These calculated values have been blurred a little, so none is exact.

Entry for a pair made of a vacant Ga site and Li at the Zn position (VGa–LiZn) in IGZO (P2/m, an ordered alloy) (remark: Li_Zn–v_Ga(0) can rearrange into a lower defect; Li_Zn–v_Ga can rearrange into a lower defect; the host may rearrange around v_Ga(0); v_Ga can rearrange into a lower defect): approximate DFT-HSE06 binding energy (positive if they attract) (between neutral defects) = 1.5 eV.
Modelling a pair made of Mg at the Al position and Ca at the La position (MgAl–CaLa) in rhombohedral lanthanum aluminum oxide with approximate DFT-HSE06, one finds that the binding energy (positive if they attract) (between neutral defects) is about 0.56 eV.
Based on approximate DFT-HSE06, the transition level below conduction band (+6/+4) for a pair made of N at the O position and Al at the Zr position (NO–AlZr) in monoclinic zirconium oxide (remark: Al_Zr–N_O(+6) has rearranged away from the named sites; Al_Zr–N_O(+6) may not be converged; Al_Zr–N_O(+4) has rearranged away from the named sites) is estimated at 4.64 eV.
Entry for a pair made of a substitutional N impurity and a substitutional Al impurity (NSi–AlSi) in silicon: approximate DFT-HSE06 transition level below conduction band (0/-1) = about 0.4 eV.
The approximate DFT-r2SCAN result for the transition level above valence band (+1/0) of a pair made of Li in an interstitial position and Ca at the Ga position (Li(i)–Ca(Ga)) in gallium(III) nitride is 0.12 eV.
The segregation energy (from the interior of GaAs) that approximate DFT-r2SCAN assigns to Be in place of Al or Ga at the interface of Al0.5Ga0.5As on GaAs(001) (0.78×10¹⁴ per cm²) is about 0.07 eV.
[approximate r²SCAN+rVV10] The unrelaxed work of separation for Pt(110)/PtTe2 monolayer is about 1.29 J/m².
Note that the approximate DFT-HSE06 transition level above valence band (0/-1) for a pair made of a vacant S site and W at the Mo position (VS–WMo) in 2H-molybdenum(IV) sulfide (P63/mmc) is about 0.77 eV.
Turning to VGe2 in contact with O-terminated diamond(111) (remark: this method failed its lab check), the approximate r²SCAN with HSE06 band edges electron barrier amounts to about 3.49 eV.
